Values estimated by a neural network for known or invented materials

[ML-r2SCAN+rVV10 with HSE06 band edges] AlN (11-20) covered by Gd2Ti2O7 (100) (remark: 4f levels left out): VBO (film − the substrate) = -1.5 eV
[ML-r2SCAN+rVV10 with HSE06 band edges] CsCuO (100) covered by KI (100): VBO (film − the substrate) = -2.0 eV
[ML-r2SCAN+rVV10 with HSE06 band edges] ZnSe (110) covered by ScAlCO (01-12): VBO (film − the substrate) = 1.3 eV
[ML-r2SCAN+rVV10 with HSE06 band edges] t-HfO2 (101) covered by Cu2CdSiS4 (010): VBO (film − the substrate) = 2.7 eV
[ML-r2SCAN+rVV10 with HSE06 band edges] La3TaO7 (001) covered by CsCl (110): VBO (film − the substrate) = -1.0 eV
[ML-r2SCAN+rVV10 with HSE06 band edges] F-43m CdSe(110) on I4/mcm Ba3SiO5(112): VBO (film − the substrate) = -0.5 eV
[ML-r2SCAN+rVV10 with HSE06 band edges] Sr3As4 (110) covered by CaZrO3 (010): VBO (film − the substrate) = -3.3 eV
[ML-r2SCAN+rVV10 with HSE06 band edges] Ca2ZnN2 (001) covered by AlGaAs2 (100) [zincblende (110)]: VBO (film − the substrate) = -0.7 eV
[ML-r2SCAN+rVV10 with HSE06 band edges] BaCl2 (001) covered by PtO2 (010), fit 3: VBO (film − the substrate) = 1.2 eV
[ML-r2SCAN+rVV10 with HSE06 band edges] Sb2Te3 (0001) covered by cubic ZnS (111)A: VBO (film − the substrate) = -0.7 eV
[ML-r2SCAN+rVV10 with HSE06 band edges] WO3 (001) covered by Rh2O3 (100): VBO (film − the substrate) = 1.1 eV
[ML-r2SCAN+rVV10 with HSE06 band edges] R-3m CdCN2(01-12) on I-42d AgGaS2(101): VBO (film − the substrate) = -0.3 eV
[ML-r2SCAN+rVV10 with HSE06 band edges] BaS (100) covered by TeO2 (101): VBO (film − the substrate) = -1.2 eV
[ML-r2SCAN+rVV10 with HSE06 band edges] R-3m RbDyO2(10-14) on F-43m AgI(110) (remark: 4f levels left out): VBO (film − the substrate) = -0.1 eV
[ML-r2SCAN+rVV10 with HSE06 band edges] ZrS2 (0001) covered by K2Te (110): VBO (film − the substrate) = 1.0 eV
[ML-r2SCAN+rVV10 with HSE06 band edges] Pnma SrGd2O4(001) on I-42m Cu2CdGeTe4(001) (remark: 4f levels left out): VBO (film − the substrate) = -2.2 eV
[ML-r2SCAN+rVV10 with HSE06 band edges] BiPO4 (0001) covered by hexagonal BN (0001): VBO (film − the substrate) = 1.4 eV
[ML-r2SCAN+rVV10 with HSE06 band edges] ZnGa2S4 (100) covered by WO3 (001), fit 2: VBO (film − the substrate) = -1.0 eV
[ML-r2SCAN+rVV10 with HSE06 band edges] HgCdTe2 (100) [zincblende (110)] covered by Sr3GaN3 (0001): VBO (film − the substrate) = -0.6 eV
[ML-r2SCAN+rVV10 with HSE06 band edges] OsSb2 (110) covered by BeO (10-10), fit 3: VBO (film − the substrate) = -3.4 eV
[ML-r2SCAN+rVV10 with HSE06 band edges] Fm-3m Li2Te(111) on I4/mmm Sm2O2Te(101) (remark: 4f levels left out): VBO (film − the substrate) = -0.4 eV
[ML-r2SCAN+rVV10 with HSE06 band edges] GaAs (111)B covered by cubic C (111), fit 3: VBO (film − the substrate) = -0.8 eV
[ML-r2SCAN+rVV10 with HSE06 band edges] AlN (10-10) covered by CuAlSe2 (101), fit 2: VBO (film − the substrate) = 1.7 eV
[ML-r2SCAN+rVV10 with HSE06 band edges] Ca4P2O (001) covered by Ba3MgNb2O9 (11-20): VBO (film − the substrate) = -3.4 eV